Approximate values from a learned model for real and hypothetical materials

When a Zr3Bi/silica gate stack is calculated with ML-r2SCAN meta-GGA (remark: a learned potential made the glass; this method failed a lab check), the effective workfunction Φ_eff is 3.9 eV. We ran ML-r2SCAN meta-GGA on a Rh3Pd/zirconia gate stack (remark: a learned potential made the glass; this method failed a lab check) and found that its effective workfunction Φ_eff is 4.8 eV. When a RuW/hafnium oxide gate stack is calculated with ML-r2SCAN meta-GGA (remark: a learned potential made the glass; this method failed a lab check), the effective workfunction Φ_eff is 4.1 eV. We ran ML-r2SCAN meta-GGA on an Au3Zr/hafnium oxide gate stack (remark: a learned potential made the glass; this method failed a lab check) and found that its effective workfunction Φ_eff is 3.9 eV. When an AlGa/alumina gate stack, with 7 interfacial O atoms per nm² is calculated with ML-r2SCAN meta-GGA (remark: a learned potential made the glass; this method failed a lab check), the effective workfunction Φ_eff is 4.0 eV. When a HfLa/zirconia gate stack is calculated with ML-r2SCAN meta-GGA (remark: a learned potential made the glass; this method failed a lab check), the effective workfunction Φ_eff is 3.6 eV. We ran ML-r2SCAN meta-GGA on a Hf3Ti/silica gate stack (remark: a learned potential made the glass; this method failed a lab check) and found that its effective workfunction Φ_eff is 3.7 eV. We ran ML-r2SCAN meta-GGA on largely disordered W3Ir on amorphous Al2O3 with 7 O/nm² between them (remark: a learned potential made the glass; this method failed a lab check) and found that its effective workfunction Φ_eff is 5.1 eV. We ran ML-r2SCAN meta-GGA on Cu3Ag on amorphous Al2O3 (remark: a learned potential made the glass; this method failed a lab check) and found that its effective workfunction Φ_eff is 4.1 eV. When a Pd3Ba/hafnium oxide gate stack is calculated with ML-r2SCAN meta-GGA (remark: a learned potential made the glass; this method failed a lab check), the effective workfunction Φ_eff is 3.8 eV. We ran ML-r2SCAN meta-GGA on crystalline Mo3Ni on amorphous HfO2 (remark: a learned potential made the glass; this method failed a lab check) and found that its effective workfunction Φ_eff is 4.1 eV. We ran ML-r2SCAN meta-GGA on a TaTc/alumina gate stack, with 2 interfacial O atoms per nm² (remark: a learned potential made the glass; this method failed a lab check) and found that its effective workfunction Φ_eff is 4.1 eV.